Calculated results with some random noise added

α-Al2O3, Cl_O-Hf_Al complex by approximate HSE06 -> ε(+2/+1) above the valence band maximum 5.73 eV
diamond cubic Si, copper atom at an interstitial site by approximate HSE06 -> +1/0 ionization level above the VBM 1.37 eV